Machine-learning estimates, not calculations

When Cr5B3 (101)/Pb2ZrTiO6 (100) [perovskite (110)] is calculated with ML-estimated r2SCAN+rVV10 (remark: this method failed a lab check: work of separation), the work of separation is 3 J/m^2.
We ran ML-estimated r2SCAN+rVV10 on Rh (110)/Ru4Si3 (001) and found that its work of separation is 4.4 J/m^2.
When YbHg (110)/WO3 (001) is calculated with ML-estimated r2SCAN+rVV10 (remark: this method failed a lab check: work of separation), the work of separation is 2.1 J/m^2.
When TaNi3 (001)/cubic La (111) is calculated with ML-estimated r2SCAN+rVV10, the work of separation is 3.5 J/m^2.
We ran ML-estimated r2SCAN+rVV10 on Pm-3m RuAl(100) on Fm-3m Au(100) and found that its work of separation is 4.2 J/m^2.
We ran ML-estimated r2SCAN+rVV10 on Pm-3m Ti3AlN(100) on I4/m Ba2CaWO6(001) (remark: this method failed a lab check: work of separation) and found that its work of separation is 2.9 J/m^2.
When Fm-3m Ag(110) on Pm-3n Mo3Ga(110) is calculated with ML-estimated r2SCAN+rVV10, the work of separation is 3.3 J/m^2.
When VRh3 (111)/Ta5N6 (0001) is calculated with ML-estimated r2SCAN+rVV10, the work of separation is 3.3 J/m^2.
We ran ML-estimated r2SCAN+rVV10 on Ni3Se2 (10-11)/Nb4N5 (100) and found that its work of separation is 1.5 J/m^2.
When R-3m B13C2(01-12) on P21/m ZrTe3(001) is calculated with ML-estimated r2SCAN+rVV10, the work of separation is 1.1 J/m^2.
We ran ML-estimated r2SCAN+rVV10 on Pt2Si3 (0001)/RbLaS2 (0001) (remark: this method failed a lab check: work of separation) and found that its work of separation is 0.3 J/m^2.
We ran ML-estimated r2SCAN+rVV10 on TiIr3 (111)/Li2Te (111) (remark: this method failed a lab check: work of separation) and found that its work of separation is 1.2 J/m^2.
When Au(111) on MoO2(100) (tugarinovite structure) is calculated with ML-estimated r2SCAN+rVV10 (remark: this method has passed no lab check, and failed one on pairs that react), the work of separation is 1.1 J/m^2.
We ran ML-estimated r2SCAN+rVV10 on the Pd (001)/HfSi2 (101) interface (remark: this method has passed no lab check, and failed one on pairs that react) and found that its work of separation is 4.4 J/m^2.
We ran ML-estimated r2SCAN+rVV10 on Pm-3m NdCd(111) on R-3m B13C2(0001) and found that its work of separation is 3.9 J/m^2.
When ZnSe (110)/Sm2O2Se (01-11) is calculated with ML-estimated r2SCAN+rVV10, the work of separation is 0.5 J/m^2.
When Mg2Si (111)/Pr2O2S (0001) is calculated with ML-estimated r2SCAN+rVV10, the work of separation is 0.9 J/m^2.
When HfMo2 (111)/Mo (111) is calculated with ML-estimated r2SCAN+rVV10, the work of separation is 5.4 J/m^2.
We ran ML-estimated r2SCAN+rVV10 on CoGa3 (100)/Ta3B2 (100) and found that its work of separation is 4.7 J/m^2.
We ran ML-estimated r2SCAN+rVV10 on PtSi (100)/CaGeN2 (110) (remark: this method failed a lab check: work of separation) and found that its work of separation is 2.6 J/m^2.
We ran ML-estimated r2SCAN+rVV10 on the Bi (0001)/CoSi (001) interface (remark: this method has passed no lab check, and failed one on pairs that react) and found that its work of separation is 1 J/m^2.
We ran ML-estimated r2SCAN+rVV10 on Ta (110)/HfTe5 (021) and found that its work of separation is 2.2 J/m^2.
When YCo5 (10-10)/GeAsSe (001) is calculated with ML-estimated r2SCAN+rVV10 (remark: this method failed a lab check: work of separation), the work of separation is 1.7 J/m^2.
We ran ML-estimated r2SCAN+rVV10 on the AgMg (110)/SrHfO3 (001) interface (remark: this method failed a lab check: a work of adhesion's change between two substrates) and found that its work of separation is 1.3 J/m^2.